Estimates, from a fitted model

# ML-estimated enthalpy of formation [eV/atom]
Y0.9Sc0.1H1.9 (space group #225) | -0.77
Cs6Eu3Be2Na3Br22 | -1.93
Cd12P2Se2O21 | -1.58
Co3S2 | -0.41
Ba2HfO4 | -3.52
Rb2Pd(ClBr2)2 | -1.20
CsZnI3 | -1.21
CaSm3Cu3Cl3O7 | -2.50